I4/mmm Hf3Te2(001) on P6/mmm YB2(10-11) by ML-r2SCAN+rVV10 (remark: this method failed a lab check) → work of separation per unit area 0.9 J m-2
monoclinic AlAs3O9 (#14) by ML-DFT (r2SCAN) → high-frequency relative permittivity 2.9
tetragonal LaSc2NbN2O (#129) by ML-TASK → estimated E_gap 0.0 eV
trigonal PbCdTeO6 (#163) by ML-r2SCAN+rVV10 → bulk modulus B0 126 GPa
rhombohedral Ba8RhP3Br4 (#166) by ML-r2SCAN+rVV10 → CBM effective mass 1.1 mₑ
TiCo2Ga/O-terminated diamond(111) by ML-r2SCAN with HSE06 band edges (remark: this method failed a lab check) → n-type Schottky barrier 3.5 eV
monoclinic Sc4Rh (#6) by ML-DFT (r2SCAN) → free-carrier plasma frequency 1.6 eV
Al0.7Tb0.3O1.09N0.27 deposited on GaN by ML-r2SCAN with hybrid band edges (remark: a learned potential made the glass; this method failed a lab check; 4f levels left out) → electron injection barrier 1.8 eV
monoclinic CoGeIr2S4 (#9) by ML-DFT (r2SCAN) → bulk modulus B0 132 GPa
amorphous Al62Mg21Si17 oxide by an ML model of a learned potential → density (d) 2.8 g cm⁻³
Hf3ZrO8 (I-42m), Nb on Hf's site by ML-DD-RSH-CAM (remark: further charges may be stable) → (0/−) defect level above the top of the valence band 4.9 eV
Cr12P7 (P-6) by ML-DFT (r2SCAN) → free-carrier plasma frequency 1.2 eV